## BeTe in P63mc, Fe on Be's site
ML-hybrid DFT (HSE06) results
remark: further charges may be stable
acceptor ionization energy (0/-): 1.71 eV

## amorphous Se-Ge-Si (26 at.% Ge and 21 at.% Si, balance Se)
ML-r²SCAN+rVV10 results
remark: a learned potential made the glass
Young's modulus: 24.2 GPa

## Mo₂N in Immm, (011) surface
ML-r²SCAN+rVV10 results
surface energy σ: 3.00 J/m2

## Ca₃Zr₃Ge₉Bi₄O₃₃ in P1̄
ML-DFT (r2SCAN) results
remark: without LO-TO splitting
highest phonon wavenumber at q = 0 (without LO–TO splitting): 891 1/cm

## RbCu2Ga3O6 in R-3m, at 300 K
ML-DFT (r2SCAN) results
isotopically pure lattice thermal conductivity: 11.9 W/m·K

## Si7Ag in R-3m, (01-12) surface
ML-DFT (r2SCAN) results
surface energy σ: 1.23 J/m2

## Mg₇In₃₂IrSe₂₄ in P1, (010) surface
ML-r²SCAN+rVV10 results
surface energy σ: 0.43 J/m2

## tetragonal Mo₂N (001) grown on orthorhombic GeS (100)
ML-r²SCAN+rVV10 results
remark: this method failed a lab check
work of separation: 1.60 J/m2